Predictions of a model fitted to DFT (not simulated directly)

Task: estimate the ML-DFT (r2SCAN) result for Sc$_{2}$La$_{2}$BaO$_{7}$ (space group P4$_{2}$/mnm) (remark: without LO-TO splitting).
Answer: highest phonon wavenumber at q = 0 (without LO–TO splitting) 698 1/cm

Q: What does ML-r2SCAN+U give for FeMgCaLiSi$_{4}$O$_{12}$ (space group C2) (remark: without LO-TO splitting)?
A: The highest phonon wavenumber at q = 0 (without LO–TO splitting) is 1071 1/cm.

Q: What does ML-DFT (r2SCAN) give for KSr$_{4}$GdYAlB$_{6}$O$_{18}$ (space group P1) (remark: without LO-TO splitting)?
A: The highest phonon wavenumber at q = 0 (without LO–TO splitting) is 1403 1/cm.

Task: estimate the ML-DFT (r2SCAN) result for W$_{3}$Th$_{2}$Dy$_{3}$SN$_{11}$ (space group P$\bar{1}$) (remark: without LO-TO splitting).
Answer: highest phonon wavenumber at q = 0 (without LO–TO splitting) 939 1/cm

Q: What does ML-r2SCAN+U give for Fe$_{7}$TiO$_{2}$F$_{14}$ (space group P2$_{1}$) (remark: without LO-TO splitting)?
A: The highest phonon wavenumber at q = 0 (without LO–TO splitting) is 654 1/cm.

Q: What does ML-DFT (r2SCAN) give for K3NaTi2O6 (space group C2/c) (remark: without LO-TO splitting)?
A: The highest phonon wavenumber at q = 0 (without LO–TO splitting) is 818 1/cm.

Task: estimate the ML-r2SCAN+rVV10 result for Nb3InBiTe2Se6 (space group R3m) (remark: without LO-TO splitting).
Answer: highest phonon wavenumber at q = 0 (without LO–TO splitting) 277 1/cm

Task: estimate the ML-DFT (r2SCAN) result for CeLiKO$_{3}$ (space group P2$_{1}$/m) (remark: without LO-TO splitting).
Answer: highest phonon wavenumber at q = 0 (without LO–TO splitting) 638 1/cm

Q: What does ML-DFT (r2SCAN) give for Sc$_{2}$Pd$_{2}$O$_{7}$ (space group Fd$\bar{3}$m) (remark: without LO-TO splitting)?
A: The highest phonon wavenumber at q = 0 (without LO–TO splitting) is 718 1/cm.

Q: What does ML-DFT (r2SCAN) give for AlPS (space group Pbca) (remark: without LO-TO splitting)?
A: The highest phonon wavenumber at q = 0 (without LO–TO splitting) is 522 1/cm.

Task: estimate the ML-DFT (r2SCAN) result for NbCa$_{3}$LiO$_{6}$ (space group P1) (remark: without LO-TO splitting).
Answer: highest phonon wavenumber at q = 0 (without LO–TO splitting) 757 1/cm

Task: estimate the ML-hybrid DFT (HSE06) result for Al$_{4}$Ni$_{3}$YO$_{12}$ (space group Im$\bar{3}$) (remark: without LO-TO splitting).
Answer: highest phonon wavenumber at q = 0 (without LO–TO splitting) 755 1/cm

Task: estimate the ML-DFT (r2SCAN) result for ZnBaAs$_{2}$O$_{5}$ (space group P$\bar{1}$) (remark: without LO-TO splitting).
Answer: highest phonon wavenumber at q = 0 (without LO–TO splitting) 811 1/cm

Q: What does ML-DFT (r2SCAN) give for Sc$_{5}$GeTe$_{4}$ (space group I4/m) (remark: without LO-TO splitting)?
A: The highest phonon wavenumber at q = 0 (without LO–TO splitting) is 257 1/cm.

Task: estimate the ML-DFT (r2SCAN) result for Cu$_{13}$Zn (space group Fm$\bar{3}$c) (remark: without LO-TO splitting).
Answer: highest phonon wavenumber at q = 0 (without LO–TO splitting) 265 1/cm

Task: estimate the ML-DFT (r2SCAN) result for zinc orthostannate (Zn$_{2}$SnO$_{4}$) (space group Pbam) (remark: without LO-TO splitting).
Answer: highest phonon wavenumber at q = 0 (without LO–TO splitting) 650 1/cm

Task: estimate the ML-PBEsol+U result for Sc$_{2}$Mg$_{2}$CaO$_{6}$ (space group Cmcm) (remark: without LO-TO splitting).
Answer: highest phonon wavenumber at q = 0 (without LO–TO splitting) 648 1/cm

Task: estimate the ML-r2SCAN+U result for weberite-type CrMgNa$_{2}$F$_{7}$ (remark: without LO-TO splitting).
Answer: highest phonon wavenumber at q = 0 (without LO–TO splitting) 625 1/cm

Q: What does ML-r2SCAN+rVV10 give for praseodymium oxysulfide (Pr$_{2}$O$_{2}$S) (space group P6$_{3}$/mmc) (remark: without LO-TO splitting)?
A: The highest phonon wavenumber at q = 0 (without LO–TO splitting) is 480 1/cm.

Q: What does ML-DFT (r2SCAN) give for CuAl$_{2}$Be$_{3}$ScO$_{8}$ (space group P3m1) (remark: without LO-TO splitting)?
A: The highest phonon wavenumber at q = 0 (without LO–TO splitting) is 911 1/cm.

Task: estimate the ML-r2SCAN+rVV10 result for Tl$_{3}$GaCu$_{5}$Te$_{7}$Rh (space group I$\bar{4}$2m) (remark: without LO-TO splitting).
Answer: highest phonon wavenumber at q = 0 (without LO–TO splitting) 219 1/cm

Task: estimate the ML-r2SCAN+rVV10 result for IrOsSbTeS2 (space group Pca21) (remark: without LO-TO splitting).
Answer: highest phonon wavenumber at q = 0 (without LO–TO splitting) 381 1/cm

Task: estimate the ML-r2SCAN+U result for SnCoCr$_{15}$Tm$_{2}$O$_{42}$ (space group Pm) (remark: without LO-TO splitting).
Answer: highest phonon wavenumber at q = 0 (without LO–TO splitting) 1009 1/cm

Task: estimate the ML-r2SCAN+U result for Ba32OTe31 (space group R3m) (remark: without LO-TO splitting).
Answer: highest phonon wavenumber at q = 0 (without LO–TO splitting) 165 1/cm

Q: What does ML-r2SCAN+rVV10 give for CuSmSb$_{2}$ (space group P4/nmm) (remark: without LO-TO splitting)?
A: The highest phonon wavenumber at q = 0 (without LO–TO splitting) is 177 1/cm.

Task: estimate the ML-DFT (r2SCAN) result for MgTa5VNi9 (space group Immm) (remark: without LO-TO splitting).
Answer: highest phonon wavenumber at q = 0 (without LO–TO splitting) 294 1/cm

Q: What does ML-r2SCAN0 give for Al$_{2}$BeSi$_{3}$O$_{10}$ (space group P$\bar{1}$) (remark: without LO-TO splitting)?
A: The highest phonon wavenumber at q = 0 (without LO–TO splitting) is 1197 1/cm.

Task: estimate the ML-r2SCANh result for CaWO4 (space group I41/a) (remark: without LO-TO splitting).
Answer: highest phonon wavenumber at q = 0 (without LO–TO splitting) 951 1/cm

Q: What does ML-DFT (r2SCAN) give for Mn$_{2}$TeSe (space group P2$_{1}$/m) (remark: without LO-TO splitting)?
A: The highest phonon wavenumber at q = 0 (without LO–TO splitting) is 216 1/cm.

Task: estimate the ML-r2SCAN+U result for NiMg$_{4}$O$_{5}$ (space group R$\bar{3}$m) (remark: without LO-TO splitting).
Answer: highest phonon wavenumber at q = 0 (without LO–TO splitting) 612 1/cm

Task: estimate the ML-DFT (r2SCAN) result for MoSmO$_{4}$Br (space group C2/m) (remark: without LO-TO splitting).
Answer: highest phonon wavenumber at q = 0 (without LO–TO splitting) 965 1/cm

Q: What does ML-hybrid DFT (HSE06) give for Mg$_{3}$B$_{2}$N$_{4}$ (space group P$\bar{3}$m1) (remark: without LO-TO splitting)?
A: The highest phonon wavenumber at q = 0 (without LO–TO splitting) is 1947 1/cm.